Estimated by a model fitted to DFT

* zircon-type HfO4Si, pair made of S at the O position and Sn at the Si position: surrogate HSE06 hybrid DFT pair binding energy (> 0 is attractive) for S(O)•••• + Sn(Si)× ⇌ (S(O)–Sn(Si))•••• 1.45 eV
* α-quartz O2Si, pair made of Sr at the Si position and the Si self-interstitial: ML-HSE06 hybrid DFT (remark: shallow levels aren't counted) (2+/+) level's depth below the conduction band minimum 6.59 eV
* 4H-SiC (P63mc), Ga on C's site next to P on Si's site: estimated HSE06 hybrid DFT pair binding energy (> 0 is attractive) for Fermi level at the conduction band minimum 1.26 eV
* zinc blende GaP, vacancy-mediated Mn diffusion on the Ga sublattice, q=-2: surrogate HSE06 hybrid DFT migration barrier 2.28 eV
* monoclinic HfO4Zr (Pc), pair made of In at the Hf position and W at the Hf position, an ordered alloy: ML-HSE06 hybrid DFT pair binding energy (> 0 is attractive) for In(Hf)′ + W(Hf)′′′ ⇌ (In(Hf)–W(Hf))′′′′ -0.26 eV
* monoclinic O2Zr (P21/c), pair made of Ba at the Zr position and Te at the O position: ML-HSE06 hybrid DFT (remark: shallow levels aren't counted) (2+/0) level relative to the valence band maximum 1.91 eV
* m-HfO2, pair made of Fe at the Hf position and W at the Hf position: surrogate HSE06 hybrid DFT pair binding energy (> 0 is attractive) for Fe(Hf)′ + W(Hf)• ⇌ (Fe(Hf)–W(Hf))× 0.54 eV
* corundum Al2O3, vacancy-mediated P diffusion on the O sublattice, q=+1: ML-estimated HSE06 hybrid DFT migration barrier 3.02 eV
* A-type La2O3, pair made of As at the O position and Y at the La position: ML-HSE06 hybrid DFT (remark: shallow levels aren't counted) (+/0) level relative to the valence band maximum 2.56 eV
* rutile SnO2 (P42/mnm), Na on Sn's site next to interstitial F: ML-predicted HSE06 hybrid DFT pair binding energy (> 0 is attractive) for Fermi level at the valence band maximum 1.09 eV
* wurtzite AlN (P63mc), pair made of Ga at the Al position and Te at the N position: ML-estimated HSE06 hybrid DFT pair binding energy (> 0 is attractive) for Ga(Al)× + Te(N)′ ⇌ (Ga(Al)–Te(N))′ 0.68 eV
* zinc blende GeSi (F-43m), pair made of Bi at the Si position and the Cu interstitial, an ordered alloy: ML-estimated HSE06 hybrid DFT pair binding energy (> 0 is attractive) for neutral pair from neutral constituents 0.76 eV